formula, space group, case, functional, result
Mg6AsPN2, P-1, -, ML-r2SCAN+rVV10, ΔE_f -0.9 eV atom⁻¹
Fe2Zn5Si, Pbam, (011)-oriented surface, ML-DFT-r2SCAN, specific surface energy 1.3 J m-2